ML-DFT-r2SCAN predicts that tetragonal Y<sub>3</sub>AlPd<sub>2</sub>Rh<sub>2</sub> [P4/mmm] has a solar absorptance α<sub>s</sub> (opaque) of 40.7 %.
ML-r2SCAN with HSE06 band edges predicts that the F<sub>O</sub> defect in monoclinic La<sub>2</sub>Si<sub>2</sub>O<sub>7</sub> [C2/m] (at the chemical potential limit most favorable to the defect) (remark: further charges may be stable) has an energy of formation for net charge -1 with the electron chemical potential at the VBM of 7.14 eV.